* Nb(110) on AlPO4(10−12) (berlinite structure): ML-r²SCAN+rVV10 (remark: this method failed a lab check) ideal work of separation 1.41 J/m^2
* CuPd(110) deposited on diamond-type C(111): ML-r²SCAN+rVV10 (remark: this method failed a lab check) ideal work of separation 1.79 J/m^2
* CuZn(110) deposited on CaCO₃(101̄4): ML-r²SCAN+rVV10 (remark: this method failed a lab check) ideal work of separation 0.52 J/m^2
* NiAl(110) on MgCO3(10−14) (calcite structure): ML-r²SCAN+rVV10 (remark: this method failed a lab check) ideal work of separation 0.41 J/m^2
* Hf(0001) on MoSi2(001) (molybdenum disilicide structure): ML-r²SCAN+rVV10 (remark: this method failed a lab check) ideal work of separation 4.38 J/m^2
* Ba(110) on ZnWO4(010) (wolframite structure): ML-r²SCAN+rVV10 (remark: this method failed a lab check) ideal work of separation 1.55 J/m^2
* TiN(001) deposited on tetragonal zirconia-type HfO₂(001): ML-r²SCAN+rVV10 (remark: this method failed a lab check) ideal work of separation 1.13 J/m^2
* W(110) deposited on TaN-terminated ε-TaN-type TaN(0001): ML-r²SCAN+rVV10 (remark: this method failed a lab check) ideal work of separation 3.99 J/m^2
* Sb(0001) on Sn-ended Zr2SnC(0001) (211 MAX structure): ML-r²SCAN+rVV10 (remark: this method failed a lab check) ideal work of separation 0.79 J/m^2
* Ag(111) deposited on CaCO₃(101̄4): ML-r²SCAN+rVV10 (remark: this method failed a lab check) ideal work of separation 0.50 J/m^2
* Pt(001) deposited on RuSi(110): ML-r²SCAN+rVV10 (remark: this method failed a lab check) ideal work of separation 4.53 J/m^2
* Ir(111) deposited on MgWO₄(1̄11): ML-r²SCAN+rVV10 (remark: this method failed a lab check) ideal work of separation 1.00 J/m^2